Output of a DFT surrogate (not first-principles results)

## Zn2MoO5 (P2_12_12_1, No. 19)
ML-DFT (r2SCAN) results
average electron effective mass: 4 m0

## InxGa1−xSb (x = 0.25)/InxAl1−xAs (x = 0.0625) heterojunction on a (001) In0.375Al0.625Sb substrate
ML-HSE06 with spin–orbit coupling results
remark: this method failed a lab check
conduction-band edge of In0.0625Al0.9375As above that of In0.25Ga0.75Sb: 0.0 eV

## bilayer Sc2Se
ML-r2SCAN+rVV10 results
remark: this method failed a lab check
separation energy per unit area: 0.40 J/m²

## Cu2Ga2Te3S (C2, No. 5), Zn_Ga
ML-hybrid DFT (HSE06) results
remark: further charges may be stable
acceptor ionization energy (0/-): 0.0 eV

## gallium niobate (Pnc2, No. 30), C_O, in the growth regime where the defect forms most readily
ML-r2SCAN with HSE06 band edges results
remark: further charges may be stable
defect formation energy with E_F halfway between the VBM and CBM: 3.1 eV

## Fr2SnBi2 (Ibam, No. 72)
ML-hybrid DFT (HSE06) results
estimated E_gap: 0.6 eV

## Y3AlTe4Se2 (Cmc2_1, No. 36), at a temperature of 300 K
ML-r2SCAN+rVV10 results
κ_L (isotopically pure): 2.0 W/m·K

## Mg4BaSi10O25 (Pm, No. 6)
ML-DFT (r2SCAN) results
ε_inf: 2.3

## KCsF3 (P-1, No. 2)
ML-DFT (r2SCAN) results
m_h*: 14 m0

## CdIn4As3 (P6_3/mmc, No. 194)
ML-DFT (r2SCAN) results
electrical resistivity at 300 K: 72 μΩ·cm

## BaSnGeO5 (C2/c, No. 15)
ML-hybrid DFT (HSE06) results
E_f: -2.1 eV/atom

## TiSi5O12 (C2)
ML-hybrid DFT (HSE06) results
ε_inf: 2.4

## strontium aluminate (Cmcm, No. 63), oxygen diffusing interstitially, ion charge: -2, path: the easiest
ML-HSE06 on a learned potential's paths results
migration energy ΔE_m: 0.6 eV

## Sn/Cd0.125Mg0.875Se0.9375Te0.0625 on Zn0.625Cd0.375Se(001)
ML-HSE06 with spin–orbit coupling results
remark: this method failed a lab check
conduction-band edge of Cd0.125Mg0.875Se0.9375Te0.0625 above that of Sn: 0.2 eV

## InAs/In0.25Al0.125Ga0.625As0.5Sb0.5 heterojunction on a (001) InP substrate
ML-HSE06 with spin–orbit coupling results
remark: this method failed a lab check
conduction-band edge of In0.25Al0.125Ga0.625As0.5Sb0.5 above that of InAs: 0.7 eV

## Ca2ZnAsN (P4/mmm, No. 123), (0 0 1)-oriented surface
ML-DFT (r2SCAN) results
γ_surf: 0.9 J/m²

## CrRh2H (P4/mmm)
ML-DFT (r2SCAN) results
G: 121 GPa

## NiMg(AsO4)F (C2/c, No. 15)
ML-r2SCANh results
E_f: -2.1 eV/atom

## In0.125Al0.625Ga0.25As0.4375P0.5625/Zn0.875Mg0.125S on Zn0.6875Cd0.3125S(001)
ML-HSE06 with spin–orbit coupling results
remark: this method failed a lab check
conduction-band edge of Zn0.875Mg0.125S above that of In0.125Al0.625Ga0.25As0.4375P0.5625: 0.1 eV

## YMgSc8Rh4 (P2/m)
ML-hybrid DFT (HSE06) results
estimated E_gap: 0.0 eV

## Cs2Mo3C6 (P6_3/mcm, No. 193), (0001)-oriented surface
ML-DFT (r2SCAN) results
work function: 1.7 eV

## Ti2CoS6 (Cmmm, No. 65)
ML-r2SCAN+rVV10 results
bulk modulus: 50 GPa

## Fe2RhBO6 (Pnma), O migration by the interstitial mechanism, path: the easiest
ML-r2SCAN+U on a learned potential's paths results
migration energy ΔE_m: 0.9 eV

## gallium (P6_3/mmc, No. 194), dilute limit of Al doping
ML-DFT (r2SCAN) results
impurity solution energy relative to its pure element: 0.3 eV

## SrTi3Be2O10 (Pmn21), interstitial Ti, in the growth that favours it most
ML-r2SCAN with HSE06 band edges results
remark: further charges may be stable
defect formation energy with E_F halfway between the VBM and CBM: 0.1 eV

## tetragonal SrS2(112) grown on orthorhombic BaSiO3(001)
ML-r2SCAN+rVV10 results
remark: this method failed a lab check
work of separation per unit area: 0.8 J/m²

## MoB contact to Ga2AsSb(001)
ML-DFT (r2SCAN) results
interface energy per unit area: 1.7 J/m²

## TlZnF3 (Pnma)
ML-hybrid DFT (HSE06) results
estimated E_gap: 4.8 eV

## a-Si–Sb–Te (24 at.% Si, 14 at.% Sb and 62 at.% Te)
ML-r2SCAN+D3 results
remark: a learned potential made the glass
per-atom formation energy: 0.0 eV/atom

## OsNb8Mo3O32 (P1, No. 1)
ML-hybrid DFT (HSE06) results
estimated E_gap: 1.6 eV

## Ba2ZrTiBi4S12 (R3, No. 146)
ML-hybrid DFT (HSE06) results
estimated E_gap: 1.9 eV

## Li2SO3 (P2_1/c, No. 14), (0 1 0)-oriented surface, from the bulk band edges
ML-DFT (r2SCAN) results
valence band maximum below the vacuum level: 6.3 eV